Si2As2O7 [P3] was studied in ML-PBE0, where its optical permittivity ε_opt equals 2.62.

Within ML-DFT-HSE06, Mn3Be2Ba7P2O20 [R-3m] is found to have an optical permittivity ε_opt of 3.77.

Within ML-DFT-r2SCAN, Ca2Ta2O7 [Cmcm] is found to have an optical permittivity ε_opt of 4.20.

Within ML-DFT-r2SCAN, RuSbTe [P21/c] is found to have an optical permittivity ε_opt of 20.1.

Within ML-DFT-HSE06, InSbO4 [Cmmm] is found to have an optical permittivity ε_opt of 3.93.

ordered Hg0.8Zn0.2S [I-4] was studied in ML-DFT-r2SCAN, where its optical permittivity ε_opt equals 9.5.

InLaO3 [R-3c] was studied in ML-DFT-r2SCAN, where its optical permittivity ε_opt equals 4.51.

Within ML-DFT-r2SCAN, VNa3Se4 [R3c] is found to have an electronic contribution to the dielectric constant from r2SCAN of 5.16.